Surrogate-model predictions

estimated HSE06 gives interstitial Cl next to interstitial Cr in diamond cubic Si (space group Fd-3m) (remark: shallow levels aren't counted) a (+1/+2) charge transition level above the VBM of 0.28 eV.
ML-predicted HSE06 predicts that the Ti–vacancy complex (TiCa–VF) in cubic CaF₂ (remark: shallow levels aren't counted) has a (0/+1) charge transition level above the VBM of 7.58 eV.
ML-predicted HSE06 gives the Mn–S complex (MnHf–SO) in hafnon (HfSiO₄) (remark: shallow levels aren't counted) a (+4/+5) charge transition level above the VBM of 0.02 eV.
ML-HSE06 predicts that the Ag–Sn complex (AgHf–SnHf) in monoclinic HfO₂ (remark: shallow levels aren't counted) has a (-2/-1) charge transition level above the VBM of 1.79 eV.
ML-estimated HSE06 gives C on Ga's site next to Ga on As's site in zinc-blende GaAs (space group F-43m) (remark: shallow levels aren't counted) a (-1/0) charge transition level above the VBM of 0.47 eV.
ML-predicted HSE06 gives interstitial Cr next to interstitial Li in bixbyite In2O3 (space group Ia-3) (remark: shallow levels aren't counted) a (+2/+3) charge transition level above the VBM of 1.82 eV.
surrogate HSE06 gives the C–La complex (CY–LaY) in cubic Y₂O₃ (space group #206) (remark: shallow levels aren't counted) a (-1/+1) charge transition level above the VBM of 4.09 eV.
surrogate HSE06 gives the F–Nb complex (FO–NbSi) in α-quartz SiO₂ (space group #154) (remark: shallow levels aren't counted) a (0/+1) charge transition level above the VBM of 4.1 eV.
estimated HSE06 gives the Sn–Cl complex (Sn_Ge–Clᵢ) in tetragonal GeO₂ (remark: shallow levels aren't counted) a (-1/+1) charge transition level above the VBM of 2.95 eV.
surrogate HSE06 gives the Be–Si complex (BeHf–SiZr) in ordered Hf₀.₅Zr₀.₅O₂ (space group #7) (alloy in an ordered configuration) (remark: shallow levels aren't counted) a (0/+1) charge transition level above the VBM of 1.08 eV.
ML-estimated HSE06 gives the As–Zn complex (AsO–ZnIn) in ZnGaInO₄ (space group #10) (alloy in an ordered configuration) (remark: shallow levels aren't counted) a (0/+2) charge transition level above the VBM of 1.87 eV.
surrogate HSE06 predicts that the Cd–S complex (CdZn–SO) in wurtzite ZnO (space group #186) (remark: shallow levels aren't counted) has a (0/+1) charge transition level above the VBM of 0.54 eV.
ML-predicted HSE06 gives the Be–vacancy complex (BeSi–VSi) in beta-Si₃N₄ (space group #176) (remark: shallow levels aren't counted) a (-3/-2) charge transition level above the VBM of 2.4 eV.
ML-HSE06 predicts that the Li–Na complex (LiB–NaB) in h-BN (space group #194) (remark: shallow levels aren't counted) has a (-4/-3) charge transition level above the VBM of 4.26 eV.
estimated HSE06 gives P on Ga's site next to a vacancy of Ga in wurtzite GaN (space group P63mc) (remark: shallow levels aren't counted) a (0/+1) charge transition level above the VBM of 1.16 eV.
surrogate HSE06 predicts that the C–F complex (Cᵢ–Fᵢ) in rutile (TiO₂) (remark: shallow levels aren't counted) has a (0/+1) charge transition level above the VBM of 2.42 eV.
ML-HSE06 gives the Ba–Cl complex (BaZr–ClO) in monoclinic ZrO₂ (space group #14) (remark: shallow levels aren't counted) a (+3/+4) charge transition level above the VBM of 0.19 eV.
ML-estimated HSE06 predicts that the C–Ga complex (CO–GaMg) in MgO (space group #225) (remark: shallow levels aren't counted) has a (0/+1) charge transition level above the VBM of 2.64 eV.